Rough figures, taken from calculations and perturbed at random.

With the approximate HSE functional, the metastable (+1/0) thermodynamic transition level above the valence band edge for the ($\mathrm{Zr_{Hf}}$ + $\mathrm{H_{i}}$) complex in orthorhombic hafnium oxide (HfO$_2$) (#29) works out to 5.4 eV.
Question: For the ($\mathrm{H_{i}}$ + $\mathrm{H_{i}}$) complex in beta-silicon carbide, what is the binding energy for E$_F$ = E$_v$ + E$_g$/2 (energy cost of separating the pair) in approximate HSE? Answer: about 0.35 eV.
For Ca on Y's site next to F on O's site in cubic Y2O3 (Ia-3), the ΔE relative to the closest pair (lowest found, q = 0, d = 4.72 Å) at the approximate r²SCAN level of theory is about 0.13 eV.
The value we adopt for the approximate HSE (+3/+2) thermodynamic transition level above the valence band edge of the ($\mathrm{Ti_{Mg}}$ + $\mathrm{H_{i}}$) complex in B1 magnesium oxide is about 2.5 eV.
The predicted conduction band offset (BaSiO$_3$ relative to ZnTe) for BaSiO$_3$(001) on ZnTe(110), using approximate r2SCAN+rVV10 with HSE06 band edges, is about 1.72 eV.
What does approximate r²SCAN give for the E(As site, 1st atomic layer of GaAs) − E(main interface site) of phosphorus occupying the arsenic site at the boundary between the AlAs layer and the underlying GaAs(001) (areal density 1.56 × 10¹⁴ cm⁻²)? about 0.06 eV.
With the approximate r²SCAN functional, the metastable (-2/-3) thermodynamic transition level above the valence band edge for the ($\mathrm{S_{O}}$ + $\mathrm{V_{Ga}}$) complex in β-gallium oxide (#12) (remark: S_O–v_Ga can rearrange into a lower defect) works out to about 2.04 eV.
